Task: estimate the ML-r²SCAN+rVV10 with HSE06 band edges result for a substitutional tin impurity at the indium site in indium(III) selenide in Cc, no. 9 (remark: further charges may be stable).
Answer: (0/−) CTL above the VBM 1.3 eV

Task: estimate the ML-r²SCAN+rVV10 result for SrCN2(01-12) on SrWO4(101) (remark: this method failed a lab check).
Answer: ideal work of separation 0.8 J/m^2

Q: What does ML-r²SCAN+U+rVV10 give for CrVF8 in Pmna, no. 53?
A: The formation energy from the elements is -2.8 eV atom⁻¹.

Task: estimate the ML-r²SCAN+rVV10 with HSE06 band edges result for a Zn2SnO4(100) [spinel (110)]/InGa3N4(010) [wurtzite (11-20)] heterostructure.
Answer: Ev(Zn2SnO4) - Ev(InGa3N4) -1.0 eV

Task: estimate the ML-r²SCAN result for AgScSeO in R3m.
Answer: electronic dielectric permittivity εel (r2SCAN meta-GGA) 7.5

Task: estimate the ML-r²SCAN result for Sc2CdZrAs4 in I4/mmm, no. 139.
Answer: shear modulus μ 51 GPa

Q: What does ML-r²SCAN give for a neutral S vacancy in Ca7Bi2S10 in P-1 (S-rich)?
A: The E_form is 2.9 eV.

Q: What does ML-r²SCAN+rVV10 with HSE06 band edges give for an ErMg(110)/GeSb2Te4(0001) Schottky contact (remark: this method failed a lab check; 4f levels left out)?
A: The electron injection barrier is 0.0 eV.

Task: estimate the ML-r²SCAN result for LiBeAlGeP2S2 in P-4, no. 81.
Answer: r2SCAN-BTE orientationally averaged lattice thermal conductivity at 300 K in the isotopically pure limit 31 W/m-K

Q: What does ML-HSE06 give for LaInGeSe4 in P2_1, no. 4?
A: The predicted electronic band gap is 1.6 eV.

Q: What does ML-HSE06 give for interstitial F in NaNbF6 in R-3 (remark: further charges may be stable)?
A: The (0/−) CTL above the VBM is 3.0 eV.

Task: estimate the ML-r²SCAN+rVV10 result for TaB2(0001) on MoN(10-10) (remark: this method failed a lab check).
Answer: ideal work of separation 4.8 J/m^2